Formula, Space group, Method, Energy of formation [eV per atom]
orthorhombic KSF5, Pnma, ML-r²SCAN+rVV10, -2.2